- Sc2Co2Ca [P4/mbm]: ML-DFT-r2SCAN imaginary dielectric function ε_2 (interband only) at 0.5 eV 40.3
- ZrNbFe3Ir2 [Pnma]: ML-DFT-r2SCAN imaginary dielectric function ε_2 (interband only) at 0.5 eV 79